Surrogate-model predictions

wurtzite AlN (space group P63mc), As on N's site next to Fe on Al's site by ML-predicted HSE -> binding energy (positive if they attract) (As_N(0) + Fe_Al(0) → As_N–Fe_Al(0)) 0.54 eV
2H-MoS2 (space group P63/mmc), Y on Mo's site next to interstitial K by estimated HSE -> binding energy (positive if they attract) (Y_Mo(-2) + K_i(+1) → Y_Mo–K_i(-1)) 0.82 eV
monoclinic ZrO2 (space group P21/c), Mn on Zr's site next to Y on Zr's site by ML-HSE -> binding energy (positive if they attract) (Fermi level at the conduction band's bottom) -0.35 eV
alpha-Al2O3, nitrogen atom occupying an oxygen lattice site neighboring a vanadium interstitial defect by ML-estimated HSE -> binding energy (positive if they attract) (Fermi level at the conduction band's bottom) 0.03 eV
2H-WS2 (space group P63/mmc), Ag on W's site next to Ge on W's site by ML-predicted HSE -> binding energy (positive if they attract) (Ag_W(0) + Ge_W(0) → Ag_W–Ge_W(0)) 0.37 eV
zinc-blende ZnSe (space group F-43m), Cl on Se's site next to P on Zn's site by ML-estimated HSE -> binding energy (positive if they attract) (Fermi level at the valence band's top) -0.03 eV
Si-I, substitutional vanadium impurity neighboring a sodium interstitial defect by surrogate HSE -> binding energy (positive if they attract) (Fermi level at mid-gap) 0.3 eV
ZnGaInO4 (space group #10), calcium atom occupying a gallium lattice site neighboring a hafnium atom occupying a zinc lattice site (CaGa–HfZn), atomically ordered alloy by surrogate HSE -> binding energy (positive if they attract) (Fermi level at the conduction band's bottom) 0.79 eV
diamond-cubic Ge (space group #227), nitrogen interstitial defect neighboring a nickel interstitial defect (N(i)–Ni(i)) by ML-HSE -> binding energy (positive if they attract) (N_i(-1) + Ni_i(0) → N_i–Ni_i(-1)) 0.75 eV
beta-Ga2O3, phosphorus atom occupying an oxygen lattice site neighboring a gallium interstitial (P(O)–Ga(i)) by ML-predicted HSE -> binding energy (positive if they attract) (P_O(-1) + Ga_i(+3) → P_O–Ga_i(+2)) 2.07 eV
wurtzite ZnO (space group P63mc), interstitial Li next to interstitial Na by surrogate HSE -> binding energy (positive if they attract) (Li_i(+1) + Na_i(+1) → Li_i–Na_i(+2)) -0.35 eV
α-quartz SiO2, beryllium interstitial defect neighboring a silicon interstitial (Be(i)–Si(i)) by estimated HSE -> binding energy (positive if they attract) (Fermi level at the valence band's top) -2.77 eV
tetragonal TiSrO3, gallium atom occupying a strontium lattice site neighboring a scandium atom occupying a titanium lattice site (GaSr–ScTi) by ML-estimated HSE -> binding energy (positive if they attract) (Ga_Sr(-1) + Sc_Ti(-1) → Ga_Sr–Sc_Ti(-2)) -0.05 eV
zincblende ZnS, carbon atom occupying a sulfur lattice site neighboring a manganese interstitial defect (C(S)–Mn(i)) by ML-estimated HSE -> binding energy (positive if they attract) (between neutral defects) 3.84 eV
hexagonal GaN, indium atom occupying a gallium lattice site neighboring a copper interstitial defect (In(Ga)–Cu(i)) by ML-estimated HSE -> binding energy (positive if they attract) (In_Ga(0) + Cu_i(+2) → In_Ga–Cu_i(+2)) 0.04 eV
zinc-blende GaP (space group F-43m), interstitial Cr next to interstitial H by surrogate HSE -> binding energy (positive if they attract) (Cr_i(0) + H_i(+1) → Cr_i–H_i(+1)) 1.1 eV